Approximate values: calculated results with some random noise added.

Applied to I4/mcm CuAl2(110) on R3m InGaZnO4(11-20) (remark: this method failed a lab check: a barrier's change between two metals on one substrate), approximate r2SCAN+rVV10 with HSE06 band edges gives the ΦBn as about -0.57 eV.
Modelling a nearest-neighbor Al_Ga–Be_Ga pair in monoclinic Ga2O3 with approximate PBE0, one finds that the (+1/0) level relative to the valence band maximum is 1.05 eV.
Here the valence band step from Ge0.96875Sn0.03125 to Si0.375Ge0.53125Sn0.09375 for a Si0.375Ge0.53125Sn0.09375/Ge1−xSnx (x = 0.03125) heterostructure, (001) orientation, at the in-plane lattice constant of Ge is given by approximate HSE06+SOC as about -0.10 eV.
The approximate dielectric-dependent hybrid+SOC number for the valence band step from β-Ga2O3 to β-AlIn0.25Ga0.75O3 of β-AlIn0.25Ga0.75O3/β-Ga2O3 on β-Al0.25Ga1.75O3(−201) (remark: this method failed a lab check: barrier for holes) is -0.17 eV.
[approximate DFT-HSE06] The pairing energy (energy cost of separating the pair) for neutral pair from neutral constituents for a nearest-neighbor C_O–F_O pair in monoclinic HfO2 is about 3.29 eV.
For the energy to transfer the dopant from the In0.5Al0.5As interior to the interface of In0.5Al0.5As on (001) In0.5Ga0.5As with Bi substitution for As at the interface (sheet concentration of 1.44×10¹⁴ atoms/cm²), approximate DFT-r2SCAN yields -0.23 eV.
The short answer is that the approximate DFT-HSE06 pairing energy (energy cost of separating the pair) for neutral pair from neutral constituents for a nearest-neighbor F_O–H_i pair in alpha-quartz SiO2 (P3221) (remark: the host may rearrange around F_O(0)) is about 4.5 eV.
